Machine-learning estimates, not calculations

Within ML-estimated HSE06 hybrid DFT, copper at an interstitial site complexed with germanium on the silicon site in α-quartz silica in #154 is found to have a binding energy (positive if they attract) (Ge_Si(0) + Cu_i(+2) → Ge_Si–Cu_i(+2)) of 0.04 eV.